Throughout this document, values are a machine-learned model's estimates of what the named functional would produce, not calculations or measurements. Some random noise has been added.

ML-predicted HSE06 | H at a site normally held by Si directly beside the O-on-Si substitution in SiGe (F-43m) | defect-pair binding energy (all species neutral, positive for attraction) | about 1.9 eV
In the ML-predicted HSE06 description of a complex of the Ta_i defect and the Ca-on-Ge substitution at nearest-neighbour separation in germanium (remark: all defects neutral), the pair binding energy is about 2.0 eV.
The interstitial trapping energy for a single Hf interstitial trapped by a single Si2V defect in Ge (Fd-3m) (remark: all defects neutral), according to ML-predicted HSE06, is 3.6 eV.
Result for the first-neighbour pair formed by a single Cu atom replacing Ge and C on the Si sublattice in SiGe (remark: all defects neutral), ML-predicted HSE06 level, pair binding energy: 0.67 eV.
Going by ML-predicted HSE06, the neutral complex binding energy for a pair of adjacent defects in SiGe, ordered as zinc blende (the real alloy is random) comprising the Se_Si substitutional defect and one Pt atom in place of a host Ge atom should be 1.52 eV.
For a dopant-vacancy complex of composition As3V in Ge after capturing Ti at an interstitial site, we find the ML-predicted HSE06 interstitial detachment energy (cost of moving the added interstitial far from the cluster, all species neutral) to be about 2.4 eV.
The table lists the ML-predicted HSE06 pair dissociation energy (energy needed to split the neutral pair into isolated neutral defects) for a complex of the Ru_Si substitutional defect and one Ag atom in place of a host Ge atom at nearest-neighbour separation in SiGe as 0.2 eV.
System: Pt on the Ge sublattice and N occupying one Si site on neighbouring sites in SiGe (F-43m); functional: ML-predicted HSE06; pair binding energy (neutral charge states, negative if unbound): 1.9 eV.
If ML-predicted HSE06 is used for the nearest-neighbour configuration of the N interstitial and a substitutional Ca atom in germanium, the resulting binding energy (energy released when two neutral defects form a neutral pair) is about 1.76 eV.
Turning to a single Mg2P2V defect in Si (Fd-3m), the ML-predicted HSE06 cluster binding energy (isolated neutral vacancy and dopants minus the neutral cluster) amounts to 6.8 eV.
According to ML-predicted HSE06, the total binding energy (energy released on assembling the neutral cluster from isolated neutral defects) for a single CInV defect in germanium equals about 1.4 eV.
The ML-predicted HSE06 prediction for the neutral-pair binding energy of substitutional Sn on the Ge site paired with one W atom in place of a host Ge atom at nearest-neighbour distance in SiGe is 0.00 eV.
System: O on the Ge sublattice as a nearest neighbour of the Bi-on-Ge substitution in germanium (remark: all defects neutral); functional: ML-predicted HSE06; pairwise binding energy: about 1.1 eV.
The interstitial-to-cluster binding energy that ML-predicted HSE06 assigns to silicon containing one Zn atom in an interstitial position attached to the vacancy-dopant cluster Be4V (remark: all defects neutral) is 2.9 eV.
This section concerns Ni at an interstitial site held at the vacancy-dopant cluster P3V in silicon (remark: all defects neutral), whose binding energy of the added interstitial in ML-predicted HSE06 is about 3.42 eV.
